Estimates, from a fitted model

Columns: ML-estimated work function [eV]; ML-estimated Knoop hardness [gigapascals]; ML-estimated compression modulus [GPa]; ML-estimated Debye temperature [kelvins]
Cr5S8: 5.4 6.2 75 420
Zn1.22Sn0.78N2: 4.5 8.8 141 460
Mn2Fe5: 4.4 4.61 136 450
Cr2B5Ir4: 5.0 13.1 281 370
Zr3P: 3.4 8.5 128 310
Mo0.9Co0.1 (Im-3m): 4.6 6.3 263 430
SnN: 4.6 7.5 91 350
AlP2: 5.1 7.7 84 530
HoB6: 4.6 23.0 168 610
SnMn: 4.1 3.36 62 300
Nb0.99Zr0.01: 4.3 0.88 171 270
AlLaSe2: 4.1 2.37 57 240
LiTe2: 4.7 1.39 26.6 190
BiMg3H9: 4.5 2.03 29.4 330
NaNi3 (R-3c): 3.4 3.33 112 350
Sr0.9Ba0.1: 2.5 0.422 12.1 140